Properties predicted by machine learning for known or invented materials (not first-principles results)

Na3Li3As4O9 (R3m) by ML-hybrid DFT (HSE06) => static ε<sub>r</sub> 6.9
potassium thallium strontium chloride KTlSr<sub>2</sub>Cl<sub>6</sub> (C2/m, No. 12) by ML-r2SCAN+rVV10 => heat of formation -2.39 eV per atom
AlCr2VO6 (P1) by ML-r2SCAN+U => average electron effective mass 9.5 m_e
yttrium osmium selenide Y<sub>2</sub>Os<sub>3</sub>Se<sub>5</sub> (Pnnm, No. 58), neutral vacant Y site, Y-rich by ML-DFT (r2SCAN) => defect formation energy 4.65 eV
Al<sub>2</sub>As<sub>3</sub>GeInSi(11-20) surface (R3m, No. 160) by ML-RPBE => H adsorption energy (RPBE) 0.12 eV
PdBiSr (P21/c), (11-1) surface by ML-RPBE => work function 3.24 eV
calcium copper oxide CaCu<sub>2</sub>O<sub>4</sub> (C2/c, No. 15), neutral vacant Ca site, Ca-rich by ML-DFT (r2SCAN) => defect formation energy 10.50 eV
Ba-Au-Mo-Al compound BaAu<sub>2</sub>MoAl (Cm, No. 8) by ML-DFT (r2SCAN) => bulk modulus B 68 GPa
matlockite-type ClNdO, O-on-Cl antisite by ML-hybrid DFT (HSE06) (remark: further charges may be stable; 4f levels left out) => E(−/0) - E<sub>VBM</sub> 2.40 eV
Ge (001)–NbMnGe interface by ML-DFT (r2SCAN) => interface energy E<sub>int</sub> 1.63 J/m²
AlAsSZn (R-3, No. 148), absolute temperature 300 K by ML-r2SCAN+rVV10 => lattice thermal conductivity κ<sub>pure</sub> of isotopically pure material 11.3 W/mK
FH<sub>5</sub>NO<sub>3</sub>P (R3, No. 146) by ML-r2SCAN+rVV10 => predicted band gap 6.64 eV
zinc sulfide ZnS (P6<sub>4</sub>22, No. 181), vacant S site, growth conditions most conducive to defect formation by ML-r2SCAN+rVV10 with HSE06 band edges (remark: further charges may be stable) => E<sub>form</sub> (E<sub>F</sub> at midgap) 1.74 eV
Ba7Te (Fm-3m), (331) surface by ML-DFT (r2SCAN) => γ<sub>surf</sub> 0.31 J/m²
CaMnHf2Se6 (C2/m), Ta on Se's site by ML-DD-RSH-CAM (remark: further charges may be stable) => E(−/0) - E<sub>VBM</sub> 1.48 eV
γ-Ca<sub>2</sub>GeO<sub>4</sub>, Ge-site Co by ML-hybrid DFT (HSE06) (remark: further charges may be stable) => E(−/0) - E<sub>VBM</sub> 2.32 eV
CoNaO<sub>6</sub>SmW (P2<sub>1</sub>, No. 4) by ML-r2SCAN+U (remark: 4f levels left out) => predicted band gap 2.87 eV
titanium nickel silicide TiNiSi (Pnma, No. 62), (0 1 1) face by ML-DFT (r2SCAN) => work function 3.98 eV
amorphous As<sub>31</sub>Ge<sub>16</sub>Ga<sub>5</sub>Te<sub>48</sub> by ML-r2SCAN+rVV10 (remark: a learned potential made the glass) => ΔE<sub>f</sub> 0.04 eV per atom
P<sub>10</sub>RaSi<sub>7</sub> (P1, No. 1) by ML-DFT (r2SCAN) => average electron effective mass 0.42 m_e
scandium niobium sulfide ScNb<sub>4</sub>S<sub>8</sub> (F-43m, No. 216), Sc and Nb on each other's sites, charge: 0 by ML-DFT (r2SCAN) => swap energy ΔE<sub>swap</sub> for two nearby atoms 0.83 eV
AgAl<sub>3</sub>P<sub>8</sub>Ra<sub>2</sub>Rh<sub>4</sub>Y(0 1 0) surface (Cmmm, No. 65) by ML-DFT (r2SCAN) => γ<sub>surf</sub> 0.62 J/m²
SrHgI4 (I41/a) by ML-DFT (r2SCAN) => predicted band gap 2.02 eV
cobalt nickel phosphide CoNiP (P1, No. 1), (1 0 0) face by an ML model of the study of adsorption in HSE06 (starting from r2SCAN's structures) => ΔE_N* (HSE06) 0.54 eV
La10Al2Ni7Sn (I4/mcm) by ML-DFT (r2SCAN) => plasma energy ħω_p 1.95 eV
Rb2Na4UO6 (P-3m1) by ML-DFT (r2SCAN) => heat of formation -2.22 eV per atom
Sr3RhGa3 (R3) by ML-DFT (r2SCAN) => plasma energy ħω_p 2.43 eV
tungsten carbide W<sub>2</sub>C (P-31m, No. 162) by ML-DFT (r2SCAN) => modulus of rigidity 170 GPa
Np6Co2H6Se5S3 (P-1), (-111) surface by an ML model of the study of adsorption in HSE06+D4 (starting from r2SCAN+rVV10's structures) => ΔE<sub>ads</sub> of H (HSE06-D4) -0.19 eV
benitoite-type BaGe<sub>3</sub>O<sub>9</sub>Ti by ML-DFT (r2SCAN) => hole effective mass 3.5 m_e
MoB on AlGaN2(0001) by ML-r2SCAN with HSE06 band edges (remark: this method failed a lab check) => n-type Schottky barrier 2.24 eV
SrSc4Ge6 (I-42m) by ML-DFT (r2SCAN) => bulk modulus B 73 GPa